| formula | method | remark | static dielectric constant |
|---|---|---|---|
| a-Bi₀.₅Si₀.₃₂Zr₀.₁₈ | ML-r²SCAN | a learned potential made the glass | 23 |
| melt-quenched amorphous Se₀.₃₃S₀.₂₈In₀.₂Ge₀.₁₉ | ML-r²SCAN | a learned potential made the glass | 14 |
| melt-quenched amorphous P₀.₆₂Ti₀.₁₉Si₀.₁₁Al₀.₀₈O₂.₂₇ | ML-r²SCAN | a learned potential made the glass | 6.8 |
| amorphous Si55Fe32Y13 oxynitride with 48% N | ML-r²SCAN | a learned potential made the glass | 11 |
| melt-quenched amorphous Si₀.₄₈Hf₀.₄Al₀.₁₂O₁.₉₄ | ML-r²SCAN | a learned potential made the glass | 8 |
| melt-quenched amorphous Te₀.₆₄Ge₀.₂₃In₀.₁₃ | ML-r²SCAN | a learned potential made the glass | 27 |
| amorphous Al83Co17 oxide | ML-r²SCAN | a learned potential made the glass | 9 |
| melt-quenched amorphous S₀.₄₁Sb₀.₂₇Ge₀.₂Se₀.₁₂ | ML-r²SCAN | a learned potential made the glass | 16 |
| melt-quenched amorphous Al₀.₅₁P₀.₃₆Hf₀.₁₃O₁.₉₃ | ML-r²SCAN | a learned potential made the glass | 6.8 |
| melt-quenched amorphous As₀.₄₄Se₀.₃₉Te₀.₁₇ | ML-r²SCAN | a learned potential made the glass | 15 |
| amorphous Ag50S30Te13Se7 | ML-r²SCAN | a learned potential made the glass | 20 |
| melt-quenched amorphous Ge₀.₅₉Se₀.₂₃Si₀.₁₈ | ML-r²SCAN | a learned potential made the glass | 18 |